NdHg(100)/Bi$_{2}$O$_{2}$Te(103) was studied in ML-r2SCAN+rVV10 with HSE06 band edges (remark: this method failed a lab check; 4f levels left out), where its Schottky barrier to the conduction band equals -0.50 eV.
Within ML-HSE06, a (310)-oriented surface of CuMg(OH)$_{4}$ (C2/c) (from the bulk band edges) is found to have an IP of 6.26 eV.